Every entry in this file is a machine-learned estimate of what the listed functional would return, not a calculated or measured result. Some random noise has been added.

Note that the ML-predicted HSE06 binding energy (neutral pair relative to its separate neutral parts, positive if bound) for a complex of the S_i defect and Ca substituting for Si at nearest-neighbour separation in Si3N4 (P63/m) is 2.97 eV.
The ML-predicted r2SCAN segregation energy (energy change on moving the dopant from inside the semiconductor to its most stable interface site) for the F interstitial at the interface that Si(110) forms with ScGe (remark: an idealized interface) is -2.1 eV.
If you need the binding energy (energy released when two neutral defects form a neutral pair) for the nearest-neighbour configuration of an interstitial F atom and interstitial W in bulk hexagonal BN, ML-predicted HSE06 gives 3.69 eV.
The ML-predicted HSE06 number for the defect-pair binding energy (all species neutral, positive for attraction) of the nearest-neighbour configuration of one Hf atom in an interstitial position and an interstitial Hf atom in silicon is 1.6 eV.
Applied to one Ru atom in place of a host Ga atom and N occupying one Sb site on neighbouring sites in GaSb (F-43m) (remark: all defects neutral), ML-predicted HSE06 gives the defect-defect binding energy as about 0.6 eV.
ML-predicted HSE06 | the vacancy-dopant cluster Ge2SV in silicon | total binding energy (energy released on assembling the neutral cluster from isolated neutral defects) | about 3.9 eV
The dopant segregation energy obtained with ML-predicted r2SCAN for a single Sc interstitial located at the Si(111)/Y boundary (remark: an idealized interface) is about -0.58 eV.
The ML-predicted HSE06 data give the total vacancy-dopant binding energy for a cluster of one Mg and one Bi substituted next to a vacancy in Ge (remark: all defects neutral) as about 3.4 eV.
The predicted pair binding energy for one Sr atom in place of a host Cu atom adjacent to Sb substituting for O in Cu2O (remark: all defects neutral), using ML-predicted HSE06, is 0.4 eV.
For an interface between Ta2B (relaxed from COD 1511330) and Si(110) containing an extra Zr atom between lattice sites (remark: an idealized interface), we find the ML-predicted r2SCAN interfacial dopant segregation energy to be about -2.1 eV.
Estimated segregation energy (best interface site versus semiconductor bulk, negative values favour pile-up) for the S interstitial at the Nb3Pt/Si(001) interface (remark: an idealized interface) (ML-predicted r2SCAN): about -2.85 eV.
The predicted defect-defect binding energy for a defect pair in wurtzite GaN with a single Sb atom replacing Ga next to the Ti-on-Ga substitution (remark: all defects neutral), using ML-predicted HSE06, is 0.6 eV.
Modelling a single Cu adatom as a nearest neighbour of the P-on-Mo substitution in monolayer MoTe2 (remark: all defects neutral) with ML-predicted HSE06, one finds that the pairwise binding energy is 2.5 eV.
The ML-predicted r2SCAN number for the impurity-modified work of separation of the Mo(110)/LiF(001) (rock salt structure) boundary decorated with 12.7 atoms/nm² of Cl (remark: not checked against measurements) is 0.2 J/m².
The ML-predicted r2SCAN separation energy per unit area (after relaxation, impurity kept on the side that minimizes the energy) for Al(001) in contact with rutile-type TiO2(110) across an interface containing Cl at 0.58 monolayer coverage (remark: not checked against measurements) is about 0.79 J/m².
The predicted film-substrate work of separation (including relaxation, with the impurity remaining on the surface where it is more stable) for an interface holding 12.8 P atoms per square nanometre between V(110) and LaInO3(100) (orthorhombic perovskite structure) (remark: this method failed a lab check: a work of adhesion's change between two substrates), using ML-predicted r2SCAN+rVV10, is about 1.13 J/m².
